Compound & Symmetry & Theory & Plasma frequency [eV] \\
\hline
Sc$_{4}$TiIn$_{5}$ & P4/mmm & ML-DFT-r2SCAN & 3.2 \\
IrPd$_{2}$Zn$_{4}$ & R$\bar{3}$m & ML-DFT-r2SCAN & 5.5 \\
LiMg$_{3}$Pt$_{2}$Ga$_{2}$ & P3m1 & ML-DFT-r2SCAN & 5.9 \\
Bi5In2O12 & C2/m & ML-DFT-r2SCAN & 1.1 \\
Tm$_{6}$SnP$_{2}$S$_{3}$ & Pbam & ML-DFT-r2SCAN & 3.7 \\
Sc2AsTe & R3m & ML-r2SCAN+rVV10 & 3.0 \\
BaPdPtAl & R3m & ML-DFT-r2SCAN & 4.5 \\
Hf$_{2}$TaCo & P4/mmm & ML-DFT-r2SCAN & 4.4 \\
Ir2BiO7 & Imma & ML-DFT-r2SCAN & 2.0 \\
ScTiOs$_{2}$ & P$\bar{3}$ & ML-DFT-r2SCAN & 5.5 \\
Zr$_{6}$CoAu$_{2}$ & P$\bar{6}$2m & ML-DFT-r2SCAN & 3.1 \\
AlCu5Au4 & P-1 & ML-DFT-r2SCAN & 7.0 \\
GeRhCu$_{14}$ & Amm2 & ML-DFT-r2SCAN & 4.9 \\
Cu$_{3}$Ni$_{2}$RuRh & P6$_{3}$ & ML-DFT-r2SCAN & 3.9 \\
Ca8MgRh2 & C2/m & ML-DFT-r2SCAN & 2.7 \\
PtInSn & P$\bar{6}$m2 & ML-r2SCAN+rVV10 & 6.5 \\
HfNb$_{2}$VSe$_{8}$ & R3m & ML-r2SCAN+rVV10 & 1.4 \\
HfV$_{2}$CuIr$_{10}$ & P$\bar{3}$m1 & ML-DFT-r2SCAN & 4.4 \\
ZrNiZn$_{2}$ & Pmmn & ML-DFT-r2SCAN & 3.7 \\
BaFe$_{2}$N$_{4}$ & Cmmm & ML-DFT-r2SCAN & 2.1 \\
WGa$_{6}$Sn & Pmm2 & ML-DFT-r2SCAN & 3.7 \\
Sc$_{4}$V$_{2}$C$_{3}$P$_{3}$ & C2/c & ML-DFT-r2SCAN & 2.1 \\
BaAu$_{4}$In$_{6}$ & P$\bar{6}$m2 & ML-DFT-r2SCAN & 4.7 \\
Mg$_{5}$PtAu$_{2}$ & Pbam & ML-DFT-r2SCAN & 6.1 \\